Estimates, from a fitted model

compound | ML-estimated linear thermal expansion coefficient [ppm/K]
Mg$_{6}$Se$_{10}$Sn: 13
Ca$_{3}$O$_{7}$Re$_{2}$: 9
Ca$_{6}$Fe$_{4}$Ge$_{6}$PbS$_{25}$: 12
Cl$_{2}$Co$_{3}$H$_{12}$O$_{16}$P$_{4}$: 16
Zn0.03Mg2.97BN3: 9
CInScZr: 9
GaMgPt: 14
CsAlGeO4: 11
S$_{2}$Te: 27
Al$_{0.66}$Y$_{1.34}$O$_{3}$: 8
Im-3m Ta$_{0.06}$Nb$_{0.94}$: 7.4
SReO4: 14
Mn$_{22.92}$Cr$_{0.08}$Tm$_{6}$: 17
LaAl6Cu4P4: 13
F-43m IrCoSb: 10
TiB0.1N0.9: 9